formula & space group & functional & remark & highest phonon wavenumber at q = 0 (without LO–TO splitting) [cm^-1] \\
\hline
Ra15Sb4Te16As6S24 & P-1 & ML-r²SCAN+rVV10 & without LO-TO splitting & 394 \\
CaZn$_3$S$_4$ & P6$_3$/mmc & ML-r²SCAN & without LO-TO splitting & 371 \\
In$_{19}$Co$_{14}$Cu$_7$Se$_{39}$ & P2$_1$/m & ML-r²SCAN & without LO-TO splitting & 281 \\
Hf$_7$RuO$_{16}$ & P1 & ML-r²SCANh & without LO-TO splitting & 791 \\
AcAg$_2$O$_4$ & C2/c & ML-r²SCAN & without LO-TO splitting & 564 \\
Fe2Si5Mo5 & P4/mbm & ML-r²SCAN & without LO-TO splitting & 455 \\
Sr$_3$YZnSe$_4$O$_2$ & P$\bar{1}$ & ML-r²SCAN+U & without LO-TO splitting & 521 \\
Mg4AlBO8 & C2/c & ML-PBEsol+U & without LO-TO splitting & 1148 \\